Rough figures, taken from calculations and perturbed at random

CaF2, La atom at an interstitial site in the +3 charge state, fluorite-type
functional: approximate r2SCAN
migration barrier (in all three dimensions): 3.45 eV

BN (space group P63/mmc), interstitial Sn atom in charge state +2, hexagonal
functional: approximate r2SCAN
activation energy for migration (within the (0 0 1) plane): 0.05 eV